Surrogate-model predictions

According to ML-HSE06, the Cu_Y-V_O complex in bixbyite Y2O3 (remark: shallow levels aren't counted) has a -1/-2 thermodynamic level (from VBM) of 4.78 eV. At the estimated r2SCAN level, the interstitial Sb atom [+1] in ZrO2 (monoclinic) shows a migration barrier of 2.28 eV. According to surrogate HSE06, Ca at a Si site next to a Be_i interstitial in quartz (SiO2) (space group P3221) (remark: shallow levels aren't counted) has a thermodynamic charge transition level (0/-1) from the valence band of 6.35 eV. At the ML-HSE06 level, substitutional Te on the Ge site and a single Sr atom replacing Ge side by side in diamond-cubic Ge (space group Fd-3m) shows an association energy for Sr_Ge(-1) + Te_Ge(+2) → Sr_Ge–Te_Ge(+1) of 1.26 eV.